Properties predicted by machine learning for materials that may not exist:

CoSb4O7 in P-3 | ML-r²SCAN+U | longitudinal speed of sound 3.1 km s⁻¹
Sn8Cr4Zr3Hf in P-3m1 | ML-r2SCAN | longitudinal speed of sound 4.5 km s⁻¹
GaCuIrCa in C2/m | ML-r2SCAN | longitudinal speed of sound 3.8 km s⁻¹
GaHg3 in P63/mmc | ML-r2SCAN | longitudinal speed of sound 2.2 km s⁻¹